# Estimates from a network trained on simulations for possibly hypothetical materials (not first-principles results)

Q: What does ML-r2SCAN give for Ba3Ca3Zr2Pt2S12 [C2/c]?
A: The elastic shear modulus is 26.2 GPa.